{"compound": "YTb3", "space_group": "Pm-3n", "method": "ML-r²SCAN", "cohesive energy [eV/atom]": 4.1}
{"compound": "Sc2PdCu", "space_group": "P4/mmm", "method": "ML-r²SCAN", "cohesive energy [eV/atom]": 4.6}
{"compound": "La23PtNb72", "space_group": "P-6m2", "method": "ML-r²SCAN", "cohesive energy [eV/atom]": 5.8}
{"compound": "BaAu3Zn4", "space_group": "P4/mmm", "method": "ML-r²SCAN", "cohesive energy [eV/atom]": 2.7}